Ca₂Sn₂As₃P in C2, (100) face | ML-r²SCAN | H adsorption energy (r2SCAN): -0.06 eV
IrSn₇Bi₂Sb₆ in P3̄m1, (101̄0) face | an ML model of the study of adsorption in HSE06 (starting from r²SCAN's structures) | ΔE_ads(COOH) at the HSE06 level: -0.74 eV
Ag3SeF2 in Immm, (110) surface | ML-r²SCAN | Cl adsorption energy (r2SCAN): 0.01 eV
Cr₆ZnAl₅ in P3̄m1, (112̄0) face | an ML model of the study of adsorption in HSE06+D4 (starting from r²SCAN's structures) | CO adsorption energy (HSE06+D4): -1.97 eV
ZnAu₇Bi₄Sb₁₂ in R3̄, (011̄2) face | ML-RPBE | *OH adsorption energy ΔE from RPBE: 0.23 eV
GaSi₃ in P3, (011̄1) face | ML-r²SCAN | C adsorption energy (r2SCAN): 2.76 eV
Ca2PdGa3 in R-3m, (0001) surface | ML-r²SCAN | r2SCAN-calculated adsorption energy E_ads for CO: -1.31 eV
AuSc₄SiTe₅ in C2/m, (010) face | ML-RPBE | *OH adsorption energy ΔE from RPBE: -1.07 eV
Sc4Bi3Se in Cmmm, (201) surface | ML-r²SCAN | r2SCAN-calculated adsorption energy E_ads for H₂O: -0.86 eV
Fe₂Ir₅Ge in Pbam, (041) face | ML-r²SCAN | N adsorption energy (r2SCAN): -0.60 eV
CrMn2Fe in P4/mmm, (100) surface | an ML model of the study of adsorption in HSE06+D4 (starting from r²SCAN's structures) | CO adsorption energy (HSE06+D4): -2.30 eV
OsNi₁₅Al₄ in P4/mmm, (100) face | an ML model of the study of adsorption in HSE06 (starting from r²SCAN's structures) | F adsorption energy (HSE06): -0.98 eV
HfRh₄Si₂ in P4₂/mnm, (110) face | ML-RPBE | DFT (RPBE) adsorption energy for C*: 2.00 eV
SnTe₂ in P3̄m1, (011̄1) face | ML-BEEF-vdW, on RPBE's structures | energy of adsorption Ead of sulfur at the BEEF-vdW level: 0.31 eV
Mg₄ScRh₆As₆ in I4̄m2, (110) face | an ML model of the study of adsorption in HSE06+D4 (starting from r²SCAN's structures) | sulfur adsorption energy E_ads at the HSE06-D4 level: -1.88 eV
LiNiGa₂ in Fm3̄m, (111) face | ML-r²SCAN | H adsorption energy (r2SCAN): -0.20 eV